Surrogate-model predictions

Pm-3m NbIr3(110) on P21/c Ca3WO6(001) by estimated r2SCAN+rVV10 (remark: this method failed a lab check: work of separation) => separation work 2.2 J/m2